crystal	symmetry	case	functional	remark	transition level above valence band (+1/0) [eV]
cadmium sulphide	F-43m	S-on-Cd antisite	ML-r2SCAN with HSE06 band edges	further charges may be stable	0.8
Ag7TaS6	Pc	Sr atom occupying an Ag lattice site	ML-HSE06	further charges may be stable	1.7
BaMg5As4	P-3m1	Fe atom occupying a Mg lattice site	ML-r2SCAN with HSE06 band edges	further charges may be stable	0.4
Mg2HfO4	C2/m	Nb atom occupying a Hf lattice site	ML-HSE06	further charges may be stable	3.4
LaYMg2CrSn3O14	P21	O self-interstitial	ML-HSE06	further charges may be stable	1.1
ordered CdTe0.75Se0.25	P-43m	Y atom occupying a Cd lattice site	ML-r2SCAN+rVV10 with HSE06 band edges	further charges may be stable	1.4
KHfF5	Cmce	interstitial K	ML-DD-RSH-CAM	further charges may be stable	9.0
CsSmSiS4	P212121	In on S's site	ML-r2SCAN+rVV10 with HSE06 band edges	further charges may be stable; 4f levels left out	2.3